# Predictions of a model fitted to DFT for real and hypothetical materials

| Compound | Space group | System | Method | γ_surf [J/m2] |
|---|---|---|---|---|
| TaPt6Zn | Fm-3m | (100) surface | ML-r²SCAN | 2.20 |
| LaMn2Ge2 | I4/mmm | (211) surface | ML-PBEsol | 1.38 |